Approximate values: calculated results with some random noise added.

Within approximate r2SCAN (Ansatz, on a learned potential's structure, coarse mesh, spin orbit: True), the energy of segregation per defect for a Σ = 5 (100) twist boundary in tungsten with nitrogen occupying interstice 2 comes to -3.20 eV.
At the approximate r2SCAN (VASP, on a learned potential's structure, cutoff ev: 450, mesh ang: 32) level, the energy of segregation per defect for Cu Σ3(112) with substitutional S at the expanded GB site is 0.4 eV.
Evaluating the energy of segregation per defect for a Σ17(334) Mo grain boundary doped interstitially with C at position 1 with approximate LDA (VASP, on a learned potential's structure, mesh ang: 32) gives about -2.5 eV.
Within the approximate r2SCAN (Ansatz, on a learned potential's structure, mesh ang: 24) approximation, the energy of segregation per defect for a Σ3(112) grain boundary in W with O at interstitial site 1 takes the value -1.4 eV.
Estimated energy of segregation per defect for a Σ13(510) grain boundary in Mo with S in hole 1 (approximate LDA (VASP, on a learned potential's structure)): about -2.13 eV.
Q: What is the approximate LDA (Quantum ESPRESSO, on a learned potential's structure, mesh ang: 38) energy of segregation per defect for a Σ11(113) grain boundary in Cu with S for its roomy atom, in a 3-fold cell? A: about -0.31 eV.
Question: For the (110) twist grain boundary (Σ = 3) of Cu with its lattice site of large atomic volume left vacant, what is the energy of segregation per defect in approximate r2SCAN (Ansatz, on a learned potential's structure, coarse mesh)? Answer: about 0.0 eV.
Modelling a Σ7(123) grain boundary in Ir with S in hole 1 and S in hole 2 with approximate r2SCAN, one finds that the energy of segregation per defect is -1.4 eV.
When a Σ13(134) CSL boundary in Cu whose atomic site of small local volume is vacant is treated with approximate r2SCAN, the energy of segregation per defect is about -0.82 eV.
For reference, the approximate r2SCAN (Ansatz, on a learned potential's structure, grain ang: 15, mesh ang: 32, relaxed ang: 10) energy of segregation per defect for the Ir Σ5(310) grain boundary with Si at interstitial site 1 is about -1.31 eV.
[approximate r2SCAN] The energy of segregation per defect for a Σ5 twist (100) grain boundary in Cu with C in hole 1 and S for its tight atom is about -0.82 eV.
Approximate r2SCAN puts the energy of segregation per defect for a Σ5(310) grain boundary in Mo with B in hole 1 at -4.0 eV.
Approximate r2SCAN (Ansatz, relaxing) | the Ru (10-15) GB with C at interstitial site 2 and with C and S at the large- and small-volume substitutional sites respectively | energy of segregation per defect | about -0.79 eV
In the case of a Σ5(310) grain boundary in Mo with C in hole 1 and C in hole 3, the energy of segregation per defect from approximate r2SCAN is about -1.18 eV.
For the Cu Σ27(115) GB with S segregated to the large-volume substitutional site, approximate r2SCAN (Ansatz, on a learned potential's structure, mesh ang: 32) gives the energy of segregation per defect as -0.3 eV.
The predicted energy of segregation per defect for a Ru (20-21) grain boundary with interstitial S at site 1 and substitutional N at the loose site, using approximate r2SCAN, is -1.08 eV.
For the energy of segregation per defect for a Σ3(111) grain boundary in Mo with C in hole 1, the approximate r2SCAN value is about -2.37 eV.
